Machine-learning estimates, not calculations

ML-r2SCAN+rVV10 run on hexagonal Nb2AlC(0001) grown on orthorhombic Sr2PdO3(001) (remark: this method failed a lab check: work of separation) finished: work of separation = 2.8 J/m2
ML-r2SCAN+rVV10 run on monoclinic Pd7Se2(001) grown on perovskite KMgH3(100) (remark: this method failed a lab check: work of separation) finished: work of separation = 1.4 J/m2